Values estimated by a neural network for real and hypothetical materials.

ML-r²SCAN run on Cd4Sc4As3PS4 (#2) finished: mean κ_lat at 300 K with no phonon–isotope scattering (r2SCAN phonon BTE) = 2.11 W/(m K)
ML-r2SCAN+rVV10 run on Bi(0001)–CaO(001) (rock salt type) interface (remark: this method failed a lab check) finished: work of separation (WoS) = 0.33 J m-2
ML-r2SCAN+rVV10 run on Sb2S3(100) (Pnma) on top of SnB3(110) (Imma), lattice match 2 (remark: this method failed a lab check) finished: work of interfacial separation = 1.11 J m-2
ML-r2SCAN with HSE06 band edges run on LiGaSi2O6 (C2/c), B on Si's site, in the growth that favours it most (remark: further charges may be stable) finished: formation energy for EF in the middle of the band gap = 0.57 eV
ML-r2SCAN with hybrid band edges run on amorphous Zr0.6Ti0.4O2/single-layer WSe2 stack (remark: a learned potential made the glass; this method failed a lab check) finished: Ec(Zr0.6Ti0.4O2) - Ec(WSe2) = 0.35 eV
ML-r2SCAN+rVV10 run on glassy Zr0.53Zn0.47 (ρ = 2.518 g/cm³) (remark: a learned potential made the glass) finished: ΔEf = -0.08 eV per atom
ML-r²SCAN run on W3N5 (#8), (010) face finished: F adsorption energy (r2SCAN) = -2.07 eV
ML-r²SCAN run on Hf3W/amorphous Al2O3 interface (remark: a learned potential made the glass) finished: unrelaxed work of separation = 3.83 J m-2
ML-r2SCAN+rVV10 with HSE06 band edges run on YMg(110) (Pm-3m)/La2Zr2O7(110) (Fd-3m) contact (remark: this method failed a lab check) finished: Schottky barrier to the conduction band = 1.21 eV
ML-r²SCAN run on Mn3Pt4Al (Pmmm) finished: Drude plasma energy ħΩ_p = 3.40 eV
ML-HSE06 with spin-orbit coupling where it matters, averaged at 300 K, over all directions run on Mg2Si6B12C (C2/m), carriers: holes finished: average hole effective mass (HSE06) = 0.51 m_e
ML-r²SCAN run on Hf5Si3/Cd2SeTe(110) contact finished: interfacial energy σ = 0.46 J m-2
ML-r²SCAN run on Pt3Ga/ZnSe(110) contact finished: interfacial energy σ = 1.03 J m-2
ML-HSE06 run on TiSn5O12 (Cm) finished: estimated band gap = 3.45 eV
ML-r²SCAN run on Cr4Co2N (Fd-3m), neutral N vacancy, N-rich finished: defect formation energy = 2.68 eV
ML-r²SCAN run on Rh2Ni7Ga2Zn12 (#146) finished: bulk modulus B = 149 GPa
ML-HSE06 run on CsRbNaLiI4 (P21/m) finished: estimated band gap = 4.72 eV
ML-HSE06 run on Bi8MgCaO16 (#2) finished: electronic dielectric constant = 5.76
ML-HSE06 + SOC run on InAsSb (Sb content 12.5%)/In0.625Al0.375As0.875P0.125 interface (substrate: InP(001)) (remark: this method failed a lab check) finished: Ec(In0.625Al0.375As0.875P0.125) - Ec(InAs0.875Sb0.125) = 0.56 eV
ML-r2SCAN+rVV10 with HSE06 band edges run on Ti(0001) on La2SiO5(−101) (X1 oxyorthosilicate structure) finished: Schottky barrier to the conduction band = 1.67 eV
ML-r²SCAN run on solid solution of selenium in copper at a temperature of 800 K finished: ΔG_seg at grain boundaries = -0.79 eV
ML-r2SCAN+rVV10 with HSE06 band edges run on Re(0001)–ZnGa2O4(001) (spinel type) interface finished: Schottky barrier to the conduction band = 0.96 eV
an ML model of a dielectric-dependent hybrid + SOC run on SrSnO3/Ba0.5Pb0.5ZrO3 interface (substrate: Sr0.5Pb0.5Zr0.5Ti0.5O3(001)) (remark: this method failed a lab check) finished: Ec(Ba0.5Pb0.5ZrO3) - Ec(SrSnO3) = 1.02 eV
ML-r²SCAN run on TiIrS4 (P2/m) finished: resistivity ρ at 300 K = 114 micro-ohm cm